Rough figures, taken from calculations and perturbed at random

According to approximate HSE, a substitutional Al impurity at the Hf site adjacent to a substitutional Y impurity at the Hf site (Al_{Hf}–Y_{Hf}) in hafnium oxide [Pca21] (remark: the host may rearrange around Al_Hf–Y_Hf(+1); the host may rearrange around Al_Hf(+1)) has a binding energy Eb for (Al_{Hf}–Y_{Hf})⁺ formed from Al_{Hf}⁺ + Y_{Hf}⁰ (energy cost of separating the pair) of 1.09 eV.